Surrogate-model predictions

At the ML-predicted r2SCAN+rVV10 level, Fm-3m Mg2Sn(110) on P2/c ScTaO4(010) shows a work of separation of 0.72 J/m2.
According to ML-predicted r2SCAN+rVV10, Cu₃Sn (021) (Pmmn)/silver gallium selenide (110) (I-42d) (remark: this method failed a lab check: work of separation) has a work of separation of 1.01 J/m2.
At the ML-predicted r2SCAN+rVV10 level, Mo₃Ga (111) (Pm-3n)/palladium monogermanide (011) (Pnma) shows a work of separation of 3.66 J/m2.
According to ML-predicted r2SCAN+rVV10, Ni₅Ge₃ (100) (C2)/silicon (111) (Fd-3m) (remark: this method failed a lab check: work of separation) has a work of separation of 3.3 J/m2.
At the ML-predicted r2SCAN+rVV10 level, dimolybdenum nitride (101) (I4₁/amd)/Ho₂O₂Se (0001) (P-3m1) (remark: this method failed a lab check: work of separation) shows a work of separation of 2.24 J/m2.
At the ML-predicted r2SCAN+rVV10 level, Nb₅Ge₃ (110) (I4/mcm)/NdCd (100) (Pm-3m) shows a work of separation of 2.97 J/m2.
At the ML-predicted r2SCAN+rVV10 level, hafnium disilicide (010) (Cmcm)/Cd₂GeAs₄ (001) (Pnma) (remark: this method failed a lab check: work of separation) shows a work of separation of 1.85 J/m2.
According to ML-predicted r2SCAN+rVV10, aluminum nitride (10-10) (P6₃mc)/magnesium cyanamide (01-12) (R-3m) has a work of separation of 1.8 J/m2.
At the ML-predicted r2SCAN+rVV10 level, Ibam SiSe2(010) on Fm-3m KH(100) shows a work of separation of 0.2 J/m2.
At the ML-predicted r2SCAN+rVV10 level, Pd₄Se (110) (P-42₁c)/HoHg (100) (Pm-3m) shows a work of separation of 4.28 J/m2.
At the ML-predicted r2SCAN+rVV10 level, I4/mmm MoSi2(110) on Pnma BaCl2(001) (remark: this method failed a lab check: work of separation) shows a work of separation of 0.86 J/m2.
At the ML-predicted r2SCAN+rVV10 level, aluminum (100) (Fm-3m)/Co₂MnSi (111) (Fm-3m) shows a work of separation of 4.3 J/m2.
At the ML-predicted r2SCAN+rVV10 level, strontium titanate (100) (Pm-3m)/zinc selenide (110) (F-43m) shows a work of separation of 0.58 J/m2.
According to ML-predicted r2SCAN+rVV10, silver subfluoride (10-10) (P-3m1)/TaNi₂ (110) (I4/mmm) has a work of separation of 2.72 J/m2.
At the ML-predicted r2SCAN+rVV10 level, Pm-3m TiRu(110) on P6/mmm NdGa2(0001) shows a work of separation of 3.29 J/m2.
At the ML-predicted r2SCAN+rVV10 level, lithium chloride (100) (Fm-3m)/neodymium aluminate (10-14) (R-3c) shows a work of separation of 0.69 J/m2.